Within ML-rev-vdW-DF2, PdGeS₃ (Pmma, No. 51) is found to have an estimated E_gap of 0.71 eV.

Y5Tc2O12 (Pmn21) (at 300 K) was studied in ML-r2SCAN+U, where its κL (isotopically pure) equals 4.7 W/(m K).